Estimates, from a fitted model

For In₀.₀₄Ga₀.₉₆P, the room-temperature ML-estimated band gap is 2.35 electron volts. The room-temperature ML-estimated Debye temperature in Ba3NiPdO6 is 286 K. Students should remember that Ce0.75FeLu0.25O3 [P63cm] has an ML-estimated work function of 3.28 electron volts. The ML-estimated formation enthalpy of I₂H₄O₃ is -0.53 eV/atom.